Rough figures, taken from calculations and perturbed at random.

The approximate r2SCAN with HSE06 band edges hole barrier for Sn on AlGaAs2(110) (remark: this method failed a lab check: a barrier's change between two contacts on one III–V crystal; this method failed a lab check: a barrier's change between two nitrides or other such compounds on Si or Ge) is 0.98 eV.
Evaluating the conduction offset (film less substrate) for a tetragonal GeO₂(110)/cubic GaSb(110) stack with approximate r2SCAN+rVV10 with HSE06 band edges gives about -0.81 eV.
Going by approximate HSE06 + SOC, the electron barrier from the first layer into the second for the interface of Ge with Hg₀.₁₈₇₅Zn₀.₅₆₂₅Mg₀.₂₅S, pseudomorphic on Ge(110) (remark: this method failed a lab check: barrier for electrons) should be about -0.3 eV.
The hole barrier from the lower sheet into the upper obtained with approximate r2SCAN+rVV10 with HSE06 band edges for a vertical MgAl₂S₄/Bi₂Te₂S heterostructure of monolayers (remark: this method failed a lab check: barrier for holes) is 0.63 eV.
The migration barrier (within the (0 0 1) plane) for interstitial Ge (Geᵢ) diffusion in zinc monoxide (q = +4) (remark: In r2SCAN a form with the displaced host atom further from the guest, or the host further rearranged, lies up to 0.5 eV below the lowest compact form), according to approximate DFT (r2SCAN), is 1.71 eV.
System: ZrO₂ with a largely disordered Cd₃Ir metal gate, with 4.5 O/nm² at the interface (remark: a learned potential made the glass); functional: approximate DFT (r2SCAN); unrelaxed work of separation: 2.97 J/m².
Approximate DFT (r2SCAN) puts the segregation energy (from the interior of AlAs) for AlAs on (001) GaAs with N substitution for As at the interface (0.78 × 10¹⁴ atoms per square centimeter) at about 0.0 eV.
The approximate hybrid DFT (HSE06) number for the segregation energy (from the interior of Si0.75Ge0.25) of the Si₀.₇₅Ge₀.₂₅/Si(110) heterostructure with an interfacial Ge or Si atom replaced by N (1.19 × 10¹⁴ atoms per square centimeter) (remark: another sort of site lies lower; the alloy is an ordered stand-in) is 0.11 eV.
Density functional theory with approximate hybrid DFT (HSE06) puts the binding energy (positive if they attract) (between neutral defects) for a C-for-N substitution adjacent to a S-for-N substitution in zinc-blende boron nitride at 5.82 eV.
